Properties predicted by machine learning

Q: What does ML-r2SCAN+rVV10 with HSE06 band edges give for GeTe (100) (Fm3̄m) covered by Cu₂CdSnS₄ (001) (I4̄2m)?
A: The VBO (film − the substrate) is -0.9 eV.

Task: estimate the ML-r2SCAN+rVV10 with HSE06 band edges result for SrZrN₂ (101̄4) (R3̄m) covered by SrSb₂O₆ (112̄0) (P3̄1m).
Answer: VBO (film − the substrate) -3.1 eV

Q: What does ML-r2SCAN+rVV10 with HSE06 band edges give for Fm-3m LiBr(110) on P31c Si3N4(10-10)?
A: The VBO (film − the substrate) is -0.3 eV.

Q: What does ML-r2SCAN+rVV10 with HSE06 band edges give for Fm-3m CdF2(111) on Fdd2 Au2O3(010)?
A: The VBO (film − the substrate) is -2.4 eV.

Q: What does ML-r2SCAN+rVV10 with HSE06 band edges give for KBiS₂ (101̄4) (R3̄m) covered by NaMgF₃ (001) (Pnma)?
A: The VBO (film − the substrate) is -4.8 eV.

Q: What does ML-r2SCAN+rVV10 with HSE06 band edges give for As₂SO₆ (001) (P2₁2₁2) covered by YN (100) (Fm3̄m)?
A: The VBO (film − the substrate) is 2.5 eV.

Task: estimate the ML-r2SCAN+rVV10 with HSE06 band edges result for P-43m Cu3NbSe4(100) on P212121 KAs(010).
Answer: VBO (film − the substrate) -1.6 eV

Task: estimate the ML-r2SCAN+rVV10 with HSE06 band edges result for Cu₂CdSiTe₄ (001) (I4̄2m) covered by Ge (110) (Fd3̄m), lattice match 2.
Answer: VBO (film − the substrate) 0.4 eV

Task: estimate the ML-r2SCAN+rVV10 with HSE06 band edges result for MgS (100) (Fm3̄m) covered by KF (100) (Fm3̄m), lattice match 2.
Answer: VBO (film − the substrate) -4.5 eV

Q: What does ML-r2SCAN+rVV10 with HSE06 band edges give for PtO₂ (010) (Pnnm) covered by TeO₃ (112̄0) (R3̄c)?
A: The VBO (film − the substrate) is -1.7 eV.

Q: What does ML-r2SCAN+rVV10 with HSE06 band edges give for FeSi₂ (010) (Cmce) covered by InNbO₄ (110) (P2/c)?
A: The VBO (film − the substrate) is -3.5 eV.

Task: estimate the ML-r2SCAN+rVV10 with HSE06 band edges result for YF₃ (010) (Pnma) covered by MgRh₂O₄ (110) (Fd3̄m).
Answer: VBO (film − the substrate) 4.5 eV

Task: estimate the ML-r2SCAN+rVV10 with HSE06 band edges result for MgAl₂O₄ (110) (Fd3̄m) covered by Rb₂PtS₂ (001) (Immm).
Answer: VBO (film − the substrate) 4.1 eV

Task: estimate the ML-r2SCAN+rVV10 with HSE06 band edges result for Bi₂Te₂Se (0001) (R3̄m) covered by BaTiO₃ (110) (P4mm).
Answer: VBO (film − the substrate) -1.6 eV

Task: estimate the ML-r2SCAN+rVV10 with HSE06 band edges result for GaP (110) (F4̄3m) covered by GaSb (110) (F4̄3m).
Answer: VBO (film − the substrate) 0.8 eV

Q: What does ML-r2SCAN+rVV10 with HSE06 band edges give for BN (110) (F4̄3m) covered by CoCr₂O₄ (100) (Fd3̄m)?
A: The VBO (film − the substrate) is 0.1 eV.

Task: estimate the ML-r2SCAN+rVV10 with HSE06 band edges result for Ge (111) (Fd3̄m) covered by SrCu₂O₂ (100) (I4₁/amd).
Answer: VBO (film − the substrate) -1.4 eV

Task: estimate the ML-r2SCAN+rVV10 with HSE06 band edges result for TiO₂ (100) (P4₂/mnm) covered by Ag₃PSe₄ (010) (Pmn2₁).
Answer: VBO (film − the substrate) 2.4 eV

Task: estimate the ML-r2SCAN+rVV10 with HSE06 band edges result for R-3m Bi2Te2Se(0001) on P42/nmc ZrO2(001).
Answer: VBO (film − the substrate) 3.3 eV

Q: What does ML-r2SCAN+rVV10 with HSE06 band edges give for GeSb₂Te₄ (0001) (R3̄m) covered by HfO₂ (101̄) (P2₁/c)?
A: The VBO (film − the substrate) is -2.6 eV.

Task: estimate the ML-r2SCAN+rVV10 with HSE06 band edges result for Sb₂Se₃ (100) (Pnma) covered by YSF (101̄0) (P6₃/mmc).
Answer: VBO (film − the substrate) -1.2 eV

Q: What does ML-r2SCAN+rVV10 with HSE06 band edges give for SiO₂ (011̄1) (P3₂21) covered by InSbS₃ (001) (Pnma)?
A: The VBO (film − the substrate) is 2.7 eV.

Q: What does ML-r2SCAN+rVV10 with HSE06 band edges give for F-43m GaP(110) on P42/nmc ZrO2(100)?
A: The VBO (film − the substrate) is 3.4 eV.

Q: What does ML-r2SCAN+rVV10 with HSE06 band edges give for AlAs (110) (F4̄3m) covered by BaSe (100) (Fm3̄m)?
A: The VBO (film − the substrate) is -0.5 eV.